Wherever a method is named below, the value is a machine-learned estimate of what it would give, not a calculation or measurement. Some random noise has been added.

The entry for a complex of a single O vacancy and an extra Pd atom between lattice sites at nearest-neighbour separation in monoclinic HfO2 records the ML-estimated HSE06 pair binding strength (energy by which the neutral pair lies below its separate neutral constituents) as 2.78 eV.
Method: ML-estimated HSE06; property: binding energy (separated minus paired, all defects neutral); structure: interstitial Hf and a single F interstitial side by side in rutile TiO2; value: about 4.11 eV.
In the case of a pair of adjacent defects in BAs comprising a single Si atom replacing As and C on the As sublattice, the complex binding energy (sum of the two neutral formation energies minus that of the neutral pair) from ML-estimated HSE06 is 0.3 eV.
Result for La2O3 (P-3m1) containing one Cl atom in an interstitial position and the N interstitial as nearest neighbours, ML-estimated HSE06 level, pair binding strength (energy by which the neutral pair lies below its separate neutral constituents): about 0.75 eV.
The value we adopt for the ML-estimated HSE06 pair stabilization energy (energy saved by combining two neutral defects into a neutral complex) of polar orthorhombic HfO2 with the Na_i defect sitting right next to a single P atom replacing O is 3.39 eV.
We report the ML-estimated HSE06 defect-pair binding energy for the H_C substitutional defect in the first coordination shell of the Li interstitial in 4H-SiC (remark: all defects neutral) as 2.25 eV.
Using ML-estimated HSE06, we find that the neutral-pair binding energy for one Pd atom in place of a host In atom next to a vacancy on the O sublattice in In2O3 (Ia-3) is 0.5 eV.
Note that the ML-estimated HSE06 neutral-pair binding energy (positive when the pair is more stable than its separate neutral parts) for the 1NN complex of the B_i defect with the W_i defect in AlN is about 1.3 eV.
Next is the nearest-neighbour pair of substitutional C on the Se site and substitutional Mo on the Zn site in ZnSe, where ML-estimated HSE06 puts the association energy (energy released on pairing, with all species neutral) at 4.15 eV.
At the ML-estimated HSE06 level, the neutral complex binding energy for the nearest-neighbour configuration of the O interstitial and interstitial Al in GaAs (F-43m) is about 1.8 eV.
The value we adopt for the ML-estimated HSE06 pair binding energy (neutral charge states, negative if unbound) of the nearest-neighbour pair of the P-on-Al substitution and one Sc atom in an interstitial position in LaAlO3 (R-3c) is 1.50 eV.
